Estimates, from a fitted model

For each compound: ML-estimated formation enthalpy [eV/atom]; ML-estimated thermal conductivity [W/(m K)]; ML-estimated highest optical mode frequency [meV]
Cu1 Ni1 O2: -1.05 11 73.9
Eu1 F1 H1: -2.46 3.0 91.0
As1 Ce2: -1.10 3.7 19.7
Rh0.0475O0.9525: -0.01 2.5 180
Al1 Pd2 Ti1: -0.70 9 34.3
Na2CdBrCl3: -1.73 0.9 32.7
PdGe4: -0.17 20 27.3
Al1 Bi1 O1 S2: -1.34 1.8 78.5
Pt1 Sr1: -0.76 38 17.1
I2Se (P-3m1): 0.04 0.9 26.9
Cr1 N3 O6 Pr3: -2.43 1.8 138
Na2 Te3: -0.62 0.9 23.4
ErMn: -0.06 9 22.2
Cu2 O4 Ti1: -1.87 3.5 95.4
Cr1 Mg1 S4: -0.91 2.6 59.1
N11 Sc3 Tb2 W3: -1.28 4.3 114
Au2 Sb1: -0.02 25 18.7
cubic As1 Ga1 Mg2 (Fm-3m, No. 225): -0.47 13 33.8
Fe3 Mg1 Mn1 Nd2 S9: -1.34 1.4 49.8
Fe1 Hf2 Si1: -0.63 6.8 44.9
FeMoSe4: -0.46 4.3 43.0
Na3P2: -0.52 1.9 43.7
NiO4Rh2: -1.04 7.5 78.3
Fe1 O8 Rb1 S2: -1.77 3.2 156
HfAl0.43Zn2.57: -0.34 28 34.0
Ni2C: 0.07 27 91.7
H3 Se7 Ta2: -0.49 1.9 189
Ge1 O7 Si1 Sn1 Sr1: -2.61 2.4 129
HfGdO3: -3.72 7.2 78.6
orthorhombic As3 Ca7 (Pbca, No. 61): -1.00 2.0 30.5
Rb5DyCr2Cl14: -2.05 0.67 42.7
Br1 Ho1 Se1: -2.14 2.3 26.1